Cs2 Na1 Ni3 Rh1 Te6 (R3̄m, rhombohedral); ML-r2SCAN; K_0: 34.7 GPa
Ag2 La1 Lu2 Ni3 Sn7 (Cm, monoclinic); ML-r2SCAN; ΔH_f: -0.43 eV atom⁻¹